Mo2TlRbO4F6 in Imma
functional: ML-r2SCAN meta-GGA
estimated band gap: 3.49 eV

AuLaBaTeSe2 in Cmcm
functional: ML-r2SCAN+rVV10
shear modulus: 19.8 GPa

VP on SiGe(110)
functional: ML-r2SCAN meta-GGA
interface energy: 1.60 J/m²

SnHf7O16 in P1
functional: ML-HSE06 hybrid DFT
electronic permittivity: 4.30

CrFO4·H2O in C2/c
functional: ML-r2SCAN+U and HSE06
static dielectric constant: 5.43

monolayer SnS on Ni(111)
functional: ML-r2SCAN+rVV10 with HSE06 band edges
remark: this method failed a lab check
electron barrier: 0.77 eV

Nb2BeCa3O9 in P-3m1, Nb monovacancy
functional: ML-HSE06 hybrid DFT
remark: further charges may be stable
transition level above valence band (0/-1): 1.70 eV

cubic nickel rhodite, O monovacancy
functional: ML-r2SCAN with HSE06 band edges
remark: further charges may be stable
transition level above valence band (0/-1): 2.00 eV